Rough figures, taken from calculations and perturbed at random

At the approximate DFT-HSE06 level, F on O's site next to a vacancy of O in rutile GeO2 in P42/mnm shows a binding energy (positive if they attract) (between neutral defects) of 0.21 eV.
At the approximate DFT-HSE06 level, the fluorine–vacancy complex ($\mathrm{F_{O}}$–$\mathrm{V_{Zr}}$) in zirconium orthosilicate in I4$_1$/amd shows a binding energy (positive if they attract) (F_O(+1) + v_Zr(-2) → F_O–v_Zr(-1)) of 2.07 eV.
At the approximate DFT-HSE06 level, the carbon–magnesium complex ($\mathrm{C_{O}}$–$\mathrm{Mg_{Ga}}$) in monoclinic gallium(III) oxide shows a binding energy (positive if they attract) (C_O(-1) + Mg_Ga(-1) → C_O–Mg_Ga(-2)) of -1.44 eV.
According to approximate DFT-HSE06, B on Si's site next to Mg on Si's site in 4H-SiC in P63mc (remark: B_Si–Mg_Si can rearrange into a lower defect) has a binding energy (positive if they attract) (B_Si(-1) + Mg_Si(-1) → B_Si–Mg_Si(-2)) of -0.02 eV.